# Learned estimates of DFT results for real and hypothetical materials

Sc$_{5}$Si$_{3}$/GaN(000-1) metal-semiconductor junction; ML-r2SCAN meta-GGA; interfacial energy per unit area (γ$_{int}$) -0.58 J m⁻²